Surrogate-model predictions

zincblende GaP (space group F$\bar{4}$3m), V$_{\mathrm{P}}$-mediated N$_{\mathrm{P}}$ diffusion, 1+ charge state / ML-HSE06 / migration barrier: 2.76 eV
ZrO2 (space group P42/nmc), C migration by the interstitial mechanism, tetragonal, charge -2 / ML-estimated HSE06 / migration barrier: 1.59 eV
zircon-type ZrSiO$_{4}$ (space group I4$_{1}$/amd), migration of the indium interstitial, 3+ charge state / ML-predicted r2SCAN / migration barrier: 0.37 eV
corundum Al$_{2}$O$_{3}$ (space group R$\bar{3}$c), migration of the tungsten interstitial, 6+ charge state / ML-predicted r2SCAN / migration barrier: 4.94 eV
diamond-cubic C (space group Fd$\bar{3}$m), migration of the selenium interstitial, 2+ charge state / estimated r2SCAN / migration barrier: 4.86 eV
ordered ferroelectric HfZrO$_{4}$ (space group Pc), migration of the selenium interstitial, neutral charge state / ML-predicted r2SCAN / migration barrier: 0.93 eV
3C-SiC (space group F$\bar{4}$3m), migration of the phosphorus interstitial, 3+ charge state / surrogate r2SCAN / migration barrier: 2.54 eV
rocksalt TaC (space group Fm$\bar{3}$m), V$_{\mathrm{C}}$-mediated Re$_{\mathrm{C}}$ diffusion / estimated r2SCAN / migration barrier: 5.62 eV
diamond-cubic Si (space group Fd$\bar{3}$m), migration of the silver interstitial, neutral charge state / surrogate r2SCAN / migration barrier: 0.36 eV
TiO2 (space group I41/amd), vanadium migration by the interstitial mechanism, anatase, charge +3 / ML-predicted HSE06 / migration barrier: 1.15 eV
Ge (space group Fd-3m), vanadium migration by the vacancy mechanism, diamond-cubic, on Ge's site, paired with a vacancy of Ge, charge -1 / ML-HSE06 / migration barrier: 1.42 eV
La2O3 (space group P-3m1), Ni migration by the interstitial mechanism, hexagonal, charge +1 / ML-r2SCAN / migration barrier: 0.65 eV
tetragonal SnO (space group P4/nmm), migration of the lanthanum interstitial, 3+ charge state / ML-predicted HSE06 / migration barrier: 1.13 eV
bcc Nb (space group Im$\bar{3}$m), V$_{\mathrm{Nb}}$-mediated Zn$_{\mathrm{Nb}}$ diffusion / surrogate r2SCAN / migration barrier: 0.97 eV
hcp Ti (space group P6$_{3}$/mmc), V$_{\mathrm{Ti}}$-mediated Li$_{\mathrm{Ti}}$ diffusion / surrogate r2SCAN / migration barrier: 0.76 eV
hexagonal BN (space group P6$_{3}$/mmc), V$_{\mathrm{N}}$-mediated Se$_{\mathrm{N}}$ diffusion, 2+ charge state / estimated r2SCAN / migration barrier: 5.71 eV
rutile GeO$_{2}$ (space group P4$_{2}$/mnm), V$_{\mathrm{O}}$-mediated I$_{\mathrm{O}}$ diffusion, 1+ charge state / ML-estimated HSE06 / migration barrier: 4 eV
zincblende ZnTe (space group F$\bar{4}$3m), V$_{\mathrm{Zn}}$-mediated Sb$_{\mathrm{Zn}}$ diffusion, 1+ charge state / ML-predicted r2SCAN / migration barrier: 1.67 eV
rhombohedral LiTaO$_{3}$ (space group R3c), migration of the tellurium interstitial, 2+ charge state / ML-predicted r2SCAN / migration barrier: 1.43 eV
wurtzite AlN (space group P6$_{3}$mc), migration of the argon interstitial, neutral charge state / ML-estimated r2SCAN / migration barrier: 1.08 eV
cuprite Cu$_{2}$O (space group Pn$\bar{3}$m), migration of the hafnium interstitial, 3+ charge state / estimated r2SCAN / migration barrier: 1.1 eV
zincblende AlAs (space group F$\bar{4}$3m), migration of the carbon interstitial, 2+ charge state / ML-r2SCAN / migration barrier: 0.92 eV
zincblende CdTe (space group F$\bar{4}$3m), V$_{\mathrm{Cd}}$-mediated Re$_{\mathrm{Cd}}$ diffusion, 3+ charge state / surrogate HSE06 / migration barrier: 1.95 eV
garnet Y$_{3}$Al$_{5}$O$_{12}$ (space group Ia$\bar{3}$d), migration of the antimony interstitial, 3+ charge state / ML-estimated r2SCAN / migration barrier: 1.37 eV